Rough figures, taken from calculations and perturbed at random.

In this work, the ΔSBH for electrons for the Ga-doped a-Ti0.50Si0.50/Si contact (wide-cell sample 3, dopant on Si site 3 in plane 5, with 4 Si neighbors) at the approximate HSE06 (Ansatz, unrelaxed, k points: 2) level is 0.43 eV.
Applied to Ru migration by the interstitial mechanism in GaN (P63mc, wurtzite, charge +2) (remark: At the highest saddle the closed shell isn't the lowest electronic state; If the spin changes on the way, to 2 unpaired electrons, the barrier in r2SCAN could be as low as 2.25 eV; If the spin changes on the way, to 2 unpaired electrons, the barrier in HSE06 could be as low as 2.46 eV), approximate HSE06 gives the ΔEm for migration in the (0 0 1) plane as 2.4 eV.
Approximate HSE06 association energy (n-type limit, EF = Ec, energy released on pairing) for a Si–vacancy defect pair (Si_Ga–V_Ga) in CuAu-I ordered In0.5Ga0.5As (an ordered alloy) (remark: Si_Ga–v_Ga(-2) can rearrange into a lower defect; Si_Ga–v_Ga can rearrange into a lower defect; v_Ga can rearrange into a lower defect): 1.03 eV.
Method: approximate HSE06; property: association energy (p-type limit, EF = Ev, energy released on pairing); structure: an Al–Ga defect pair (Al_Sn–Ga_Sn) in cassiterite (O2Sn) (remark: the host may rearrange around Al_Sn–Ga_Sn(+1); a lower state of Al_Sn–Ga_Sn(+1) may be missing); value: 1.22 eV.
The short answer is that the approximate HSE06 segregation energy from bulk In0.5Al0.5As for F as an interstitial at the interface of In0.5Al0.5As on In0.5Ga0.5As(001) (1.44×10¹⁴ per cm²) is about -0.1 eV.
Here the upper limit of the migration energy for three-dimensional diffusion for C diffusing interstitially in ordered ferroelectric Hf0.5Zr0.5O2 (charge state +4) is given by approximate r²SCAN as 2.34 eV.
Q: What is the approximate r²SCAN association energy ((B_Si–C_O)⁺³ from B_Si⁺¹ + C_O⁺², energy released on pairing) for a B–C defect pair (B_Si–C_O) in quartz (O2Si) (P3221) (remark: B_Si–C_O(+3) may not be converged; the host may rearrange around B_Si–C_O(+3))? A: 4.9 eV.
Density functional theory with approximate r2SCAN+rVV10 with HSE06 band edges puts the conduction band offset (PtTeS relative to Mo0.75W0.25Se2) for a PtTeS/W0.25Mo0.75Se2 van der Waals heterostructure at about -1.4 eV.
The approximate r²SCAN value of the segregation energy from bulk Si0.25Ge0.75 for the Ge/Si0.25Ge0.75(001) heterojunction with an interfacial Ge or Si atom replaced by Pb (0.79×10¹⁴ per cm²) (remark: the alloy is an ordered stand-in) is 0.0 eV.
Method: approximate r²SCAN; property: lowest energy found relative to the nearest-neighbour configuration for defects 5.67 Å apart in charge state +1; structure: B on Ga's site next to Si on Ga's site in zinc-blende GaAs (F-43m); value: 0.1 eV.
